Formula & Symmetry & System & Method & Result \\
\hline
BaCaY2F10 & I4/mmm & at 300 K & ML-r²SCAN & lattice thermal diffusivity 1.0 mm²/s \\
Mg$_{3}$ZnCd$_{3}$HgS$_{8}$ & #87 & - & ML-DD-r2SCANH with spin-orbit coupling & excess of the least direct gap over the band gap by DD-r2SCANH 0.02 eV \\
SbP$_{2}$Cl$_{4}$ & #49 & - & ML-r2SCAN+U+rVV10 shifted to the HSE06 gap & birefringence at long wavelengths 0.15 \\
Ru2MnIr & F-43m & - & ML-r²SCAN & spin polarisation of current 3 % \\